ML-r2SCAN meta-GGA predicts that Co<sub>5</sub>N<sub>2</sub> (space group C2/c, no. 15) has a magnetisation of 0.614 T.